Surrogate-model predictions

- P63/mmc Tc(0001) on P63/mmc Be(10-11): estimated r2SCAN+rVV10 work of separation 4.52 J/m²
- Fd-3m ZrMo2(100) on Pm-3m K3OI(100): estimated r2SCAN+rVV10 (remark: this method failed a lab check: work of separation) work of separation 2.36 J/m²
- PbF2(110) with a CuZn(110) overlayer: estimated r2SCAN+rVV10 (remark: this method failed a lab check: a work of adhesion's change between two substrates) work of separation 0.46 J/m²
- fcc Cu(110) grown on orthorhombic PtF4(110): estimated r2SCAN+rVV10 (remark: this method failed a lab check: work of separation) work of separation 2.45 J/m²
- orthorhombic Ir2Si(100) grown on cubic CaO(100): estimated r2SCAN+rVV10 (remark: this method failed a lab check: work of separation) work of separation 1.66 J/m²
- orthorhombic Fe3C(010) grown on fluorite-type PtIn2(111): estimated r2SCAN+rVV10 work of separation 2.62 J/m²
- hexagonal BaAg5(10-10) grown on trigonal BaZnO2(10-10): estimated r2SCAN+rVV10 (remark: this method failed a lab check: work of separation) work of separation 1.46 J/m²
- P-3m1 Ge2As2Te5(0001) on P63/mmc Sc2O2S(0001): estimated r2SCAN+rVV10 work of separation 0.25 J/m²